Learned estimates of DFT results (not simulated directly)

[ML-r2SCAN with HSE06 band edges] calcium manganese aluminum selenide Ca2MnAl4Se9 in Fddd, aluminum-on-calcium antisite defect (remark: further charges may be stable): (0/+) thermodynamic transition level above the valence band edge = 1.62 eV
[ML-r2SCAN] La5NSe4 in I4/mmm: B0 = 78 GPa
[ML-r2SCAN with HSE06 band edges] Zn3Hg3Se2S4 in P2_1/c, fluorine replacing sulfur, optimal growth conditions for forming the defect (remark: further charges may be stable): defect formation energy at mid-gap = 0.61 eV
[ML-r2SCAN] titanium niobium gallium boride TiNbGaB in P-6m2: shear modulus = 104 GPa
[ML-r2SCAN+rVV10] orthorhombic InSbS3(001) on a rhombohedral CaSnF6(11-20) substrate (remark: this method failed a lab check): interfacial work of separation = 0.27 J m-2
[ML-r2SCAN] NdAlAg8Rh6O16 in R-3m (remark: 4f levels left out): predicted bandgap energy = 0.98 eV
[ML-r2SCAN with hybrid band edges] a-Zr0.5Pr0.5O1.27N0.32 on gallium nitride (remark: a learned potential made the glass; this method failed a lab check; 4f levels left out): conduction-band offset ΔEc (barrier for electrons) = 1.20 eV
[ML-r2SCAN+rVV10] lanthanum lithium antimonide La3Li2Sb6 in C2/m: formation enthalpy = -1.03 eV/atom
[ML-r2SCAN with hybrid band edges] a-B2Ba2O5 on indium phosphide (remark: a learned potential made the glass; this method failed a lab check): conduction-band offset ΔEc (barrier for electrons) = 2.71 eV
[ML-HSE06] Li60Ta11PO60 in C2/m: predicted bandgap energy = 5.31 eV
[ML-r2SCAN+rVV10] zirconium(0001)/beryllium aluminate (100) (olivine structure) (remark: this method failed a lab check): interfacial work of separation = 2.25 J m-2
[ML-r2SCAN+rVV10 with HSE06 band edges] tetragonal silver gallium sulfide (103)/cubic zinc gallate (111) heterostructure: valence band discontinuity ΔEv (positive if higher in AgGaS2) = 1.72 eV
[ML-r2SCAN] Y11Co4Zn9 in Cmmm, (201) surface: vacuum work function = 3.34 eV
[ML-r2SCAN] amorphous Si67Mg23Sc10 oxide (remark: a learned potential made the glass): ΔE_form = -2.98 eV/atom
[ML-r2SCAN] calcium zirconium oxide Ca2ZrO4 in P4_2/ncm, (001) face: IP = 4.92 eV
[ML-r2SCAN] Pd2In intermetallic in Pnma, interchange of one Pd atom and one In atom, charge: 0: formation energy of a pair of neighbouring anti-site defects = 1.52 eV